Machine-learning estimates, not calculations

We ran ML-estimated HSE06 on In substituting for Sn next to interstitial vanadium in alpha-SnO and found that its pair binding energy (In<sub>Sn</sub><sup>-1</sup> + vanadium<sub>i</sub><sup>+3</sup> → (In<sub>Sn</sub>–vanadium<sub>i</sub>)<sup>+2</sup>, positive means attraction) is 0.94 eV.

When the Hf_In substitutional defect and a single Sr atom replacing In on neighbouring sites in bixbyite In2O3 (Ia-3) is calculated with surrogate HSE06, the stabilization energy of the pair in Hf_In(+1) + Sr_In(-1) → Hf_In–Sr_In(0) is 0.53 eV.

We ran ML-predicted HSE06 on Ca on Al's site next to Li on Al's site in α-Al2O3 and found that its fixed-charge binding energy (q = 0) is 1.48 eV.

We ran ML-HSE06 on a single As atom replacing O next to the Cl_O substitutional defect in monoclinic ZrO2 (P21/c) and found that its binding energy (positive if they attract) (Fermi level at mid-gap) is 0.57 eV.

When Mo on Ga's site next to P on Ga's site in beta-Ga2O3 is calculated with ML-HSE06, the binding energy (positive if they attract) (Mo_Ga(+3) + P_Ga(+2) → Mo_Ga–P_Ga(+5)) is -1.65 eV.

When the Sn-on-Hf substitution adjacent to the As_Hf substitutional defect in monoclinic HfO2 (P21/c) is calculated with ML-predicted HSE06, the binding energy at E_F = the host's own trapped hole's level is 0.14 eV.

When a Si atom occupying a Ga site paired with a V_N vacancy in α-GaN is calculated with ML-predicted HSE06, the binding energy (positive if they attract) (between neutral defects) is 0.3 eV.

We ran ML-predicted HSE06 on P on S's site next to interstitial O in 2H-MoS2 and found that its binding energy (positive if they attract) (P_S(-1) + O_i(0) + 2 h⁺ → P_S–O_i(+1)) is 0.5 eV.

We ran ML-HSE06 on the Sc_C-C_i complex in C (Fd-3m) and found that its binding energy of the pair in charge state +3 is 5.35 eV.

When the B_C-Ge_C complex in 4H-SiC is calculated with ML-HSE06, the binding energy with the Fermi level at mid-gap is 0.03 eV.

We ran surrogate HSE06 on a cobalt atom at an interstitial site next to a fluorine atom at an interstitial site in diamond cubic Si (Fd-3m) and found that its binding energy (positive if they attract) (between neutral defects) is 1.57 eV.

When a single Li interstitial paired with one C atom in place of a host O atom at nearest-neighbour distance in α-quartz SiO2 is calculated with ML-predicted HSE06, the binding energy (positive if they attract) (C_O(+2) + Li_i(+1) → C_O–Li_i(+3)) is -1.64 eV.

We ran ML-predicted HSE06 on Ti on Ge's site next to interstitial F in rutile GeO2 (P42/mnm) and found that its fixed-charge binding energy (q = -1) is 0.41 eV.

We ran ML-estimated HSE06 on the 1NN complex of an extra C atom between lattice sites with the Si_In substitutional defect in zinc-blende InP (F-43m) and found that its binding energy (positive if they attract) (Fermi level at the conduction band's bottom) is 1.09 eV.

We ran estimated HSE06 on Ti substituting for Al next to Mn on the Al sublattice in wurtzite AlN (P63mc) and found that its pair binding energy (Mn_Al(-1) + Ti_Al(0) → Mn_Al–Ti_Al(-1)) is 0.3 eV.

When the Cd_Ga-V_As complex in zinc-blende GaAs is calculated with ML-estimated HSE06, the charge-neutral pair binding energy is 2.04 eV.

We ran ML-HSE06 on the 1NN complex of W on the Hf sublattice with Se on the O sublattice in HfZrO4 (Pc) (an ordered alloy) and found that its binding energy in the neutral charge state is 0.65 eV.

We ran ML-estimated HSE06 on strontium in place of one gallium atom paired with a missing gallium atom in zinc-blende GaP (F-43m) and found that its complex binding energy for total charge +1 is 1.85 eV.

We ran ML-predicted HSE06 on the Ag_Ga-Be_Ga pair in zinc-blende GaSb and found that its complex binding energy for total charge -1 is 0.04 eV.

When the Re_W-Li_i pair in bulk 2H-WS2 is calculated with ML-HSE06, the neutral-state association energy is 0.52 eV.

When Y replacing a B atom paired with a Cu_i interstitial in c-BN is calculated with estimated HSE06, the association energy for Y_B(0) + Cu_i(+1) → Y_B–Cu_i(+1) is 0.71 eV.

We ran ML-HSE06 on substitutional Be on the Ga site next to one S atom in place of a host O atom in InGaZnO4 (P2/m) (an ordered alloy) and found that its binding energy of the +4 complex is 2.38 eV.

We ran ML-predicted HSE06 on the As_Ge-Te_Ge complex in diamond-cubic Ge and found that its binding energy (Fermi level at the conduction band's bottom) is 0.29 eV.

When one C atom in place of a host Cu atom immediately neighbouring the Cu_O substitutional defect in cuprite Cu2O is calculated with ML-estimated HSE06, the binding energy for all-neutral constituents is 2.97 eV.